Wherever a method is named below, the value is a machine-learned estimate of what it would give, not a calculation or measurement. Some random noise has been added.

Note that the surrogate r2SCAN best-site segregation energy for a substitutional In atom at the junction of W and SiGe (100) (remark: an idealized interface) is about -0.67 eV.
For a single Pt interstitial at the Si (110) face beneath a layer of VSi₂ (remark: an idealized interface), surrogate r2SCAN gives the dopant segregation energy (positive if the dopant prefers the semiconductor interior to every interface site) as -2.82 eV.
Note on an interstitial Nb atom at the buried interface of Ni₃Ge-covered Si (111) (remark: an idealized interface): segregation energy (final minus initial energy as the dopant leaves the semiconductor interior for the best interface site) with surrogate r2SCAN is -1.8 eV.
Note on the B_Si substitutional defect at the buried interface of Ta₂C-covered Si (100) (remark: an idealized interface): bulk-to-interface transfer energy (dopant energy at the best interface site minus that in the semiconductor) with surrogate r2SCAN is about -0.62 eV.
Evaluating the segregation energy per atom (most stable interface position minus a position inside the semiconductor) for a single Te atom replacing Si at the plane of contact between YIn (relaxed from COD 1539397) and Si (111) (remark: an idealized interface) with surrogate r2SCAN gives -2.81 eV.
In this work, the interfacial segregation energy for H at an interstitial site at the buried interface of YGe-covered SiGe (100) (remark: an idealized interface) at the surrogate r2SCAN level is -1.6 eV.
Using surrogate r2SCAN, we find that the interfacial segregation energy (energy at the preferred interface site, taking the semiconductor interior as zero) for a single Sn atom replacing Si at the amorphous La₀.₆Sc₀.₄O₁.₅/SiGe (100) interface (remark: an idealized interface; a learned potential made the glass) is -0.23 eV.
According to surrogate r2SCAN, the best-site segregation energy (interface minus semiconductor interior) for an interstitial Ta atom sitting between the Ni₂Si film and the Ge (111) surface (remark: an idealized interface) equals -2.5 eV.
[surrogate r2SCAN] The interfacial segregation energy (energy at the preferred interface site, taking the semiconductor interior as zero) for In on the Si sublattice sitting between the CrGe film and the Si (111) surface (remark: an idealized interface) is about -1.0 eV.
For reference, the surrogate r2SCAN segregation energy (minimum dopant energy over interface sites minus its energy within the semiconductor) for substitutional Zn on the Si site placed at the TaPt₂-on-Si (100) interface (remark: an idealized interface) is -2.1 eV.
For Sb at a site normally held by Si at the boundary between Si (100) and a film of YSb (rock salt) (remark: an idealized interface), the segregation energy (final minus initial energy as the dopant leaves the semiconductor interior for the best interface site) expected from surrogate r2SCAN is -1.84 eV.
Using surrogate r2SCAN, we find that the segregation energy (best interface site versus semiconductor bulk, negative values favour pile-up) for an extra C atom between lattice sites at the interface of Ge (110) with an overlayer of IrSn₂ (relaxed from COD 9009019) (remark: an idealized interface) is -1.61 eV.
With exchange and correlation described by surrogate r2SCAN, the interface segregation energy (referenced to the dopant inside the semiconductor, negative if the best interface site attracts it) for an extra Nb atom between lattice sites at the junction of HfGe and Ge (110) (remark: an idealized interface) is -3.29 eV.
Within the surrogate r2SCAN approximation, the solute segregation energy (energy with the dopant at its preferred interface site less that with it in the semiconductor) for an interstitial Cr atom at the interface between amorphous Tb₂O₃ and Si (100) (remark: an idealized interface; a learned potential made the glass) takes the value -1.9 eV.
